Machine-learning estimates, not calculations

According to ML-estimated r2SCAN+rVV10, a cubic MgAg (100)/body-centered tetragonal In (101) junction has an ideal work of separation (W_sep) of 1.55 J/m^2.
At the ML-estimated r2SCAN+rVV10 level, a bcc Cs (100)/cubic LaRu₂ (100) junction shows an ideal work of separation (W_sep) of 0.9 J/m^2.
According to ML-estimated r2SCAN+rVV10, Pm-3m ScAl3(110) on Fm-3m KH(100) (remark: this method failed a lab check: work of separation) has an ideal work of separation (W_sep) of 0.79 J/m^2.
At the ML-estimated r2SCAN+rVV10 level, a γ′-Cu₃Al (100)/tetragonal GeO₂ (100) junction (remark: this method failed a lab check: work of separation) shows an ideal work of separation (W_sep) of 1.25 J/m^2.
At the ML-estimated r2SCAN+rVV10 level, a cubic NbC (100)/rhombohedral CuInO₂ (011̄2) junction (remark: this method failed a lab check: work of separation) shows an ideal work of separation (W_sep) of 1.84 J/m^2.
At the ML-estimated r2SCAN+rVV10 level, a hexagonal Zr₅Al₃C (101̄0)/rock-salt LiF (100) junction (remark: this method failed a lab check: work of separation) shows an ideal work of separation (W_sep) of 0.53 J/m^2.
According to ML-estimated r2SCAN+rVV10, a cubic NiAl (110)/hcp Er (101̄1) junction has an ideal work of separation (W_sep) of 2.95 J/m^2.
At the ML-estimated r2SCAN+rVV10 level, a cubic YMg (110)/hexagonal Ru (101̄1) junction shows an ideal work of separation (W_sep) of 3.91 J/m^2.
At the ML-estimated r2SCAN+rVV10 level, a bcc V (111)/hexagonal MoS₂ (0001) junction (remark: this method failed a lab check: work of separation) shows an ideal work of separation (W_sep) of 2.17 J/m^2.
At the ML-estimated r2SCAN+rVV10 level, P63/mmc TiSe(10-10) on Im-3m Mo(100) shows an ideal work of separation (W_sep) of 3.02 J/m^2.
According to ML-estimated r2SCAN+rVV10, an anti-ThCr2Si2-type Gd₂BiO₂ (001)/monoclinic InTaO₄ (110) junction (remark: this method failed a lab check: work of separation) has an ideal work of separation (W_sep) of 3.27 J/m^2.
According to ML-estimated r2SCAN+rVV10, a chalcopyrite CuInTe₂ (110)/rhombohedral KYS₂ (101̄4) junction has an ideal work of separation (W_sep) of 0.42 J/m^2.
According to ML-estimated r2SCAN+rVV10, Pm-3m ZrRh3(111) on P6/mmm NdGa2(0001) has an ideal work of separation (W_sep) of 3.65 J/m^2.
According to ML-estimated r2SCAN+rVV10, a fcc Pd (111)/rhombohedral Sb₂TeSe₂ (0001) junction (remark: this method failed a lab check: work of separation) has an ideal work of separation (W_sep) of 1.57 J/m^2.
According to ML-estimated r2SCAN+rVV10, a CsCl-type TbZn (111)/tetragonal V₈N (100) junction has an ideal work of separation (W_sep) of 3.56 J/m^2.
At the ML-estimated r2SCAN+rVV10 level, a cubic TiIr₃ (110)/orthorhombic YAlO₃ (100) junction (remark: this method failed a lab check: work of separation) shows an ideal work of separation (W_sep) of 2.58 J/m^2.
According to ML-estimated r2SCAN+rVV10, Pm-3m VTc(100) on R-3m KTbS2(0001) (remark: this method failed a lab check: work of separation) has an ideal work of separation (W_sep) of 0.43 J/m^2.
At the ML-estimated r2SCAN+rVV10 level, a bcc Li (110)/tetragonal RbAlF₄ (001) junction (remark: this method failed a lab check: work of separation) shows an ideal work of separation (W_sep) of 0.01 J/m^2.
According to ML-estimated r2SCAN+rVV10, an orthorhombic Bi₂TeO₆ (010)/tetragonal AgAuF₄ (100) junction has an ideal work of separation (W_sep) of 1.13 J/m^2.
At the ML-estimated r2SCAN+rVV10 level, P63/mmc Nb2GaC(10-10) on P42/mnm SnO2(110) (remark: this method failed a lab check: work of separation) shows an ideal work of separation (W_sep) of 1.96 J/m^2.
At the ML-estimated r2SCAN+rVV10 level, a cubic TiPtGe (110)/cubic InP (110) junction shows an ideal work of separation (W_sep) of 2.49 J/m^2.
At the ML-estimated r2SCAN+rVV10 level, a fcc Al (110)/wurtz-stannite Cu₂MgSiS₄ (010) junction (remark: this method failed a lab check: work of separation) shows an ideal work of separation (W_sep) of 0.79 J/m^2.
At the ML-estimated r2SCAN+rVV10 level, a bcc V (110)/fcc Co (100) junction shows an ideal work of separation (W_sep) of 5.98 J/m^2.
According to ML-estimated r2SCAN+rVV10, a cubic YIr₂ (100)/rhombohedral SrSn₂As₂ (0001) junction has an ideal work of separation (W_sep) of 1.85 J/m^2.